# Output of a DFT surrogate for real and hypothetical materials

Formula	Theory	Remark	Work of interfacial separation [J/m^2]
cuprite Cu2O (110)/cubic PbTe (110)	ML-r²SCAN+rVV10	this method failed a lab check	1.2
body-centered cubic Nb (110)/tetragonal XeF2 (110), coincidence cell 3	ML-r²SCAN+rVV10	this method failed a lab check	5.0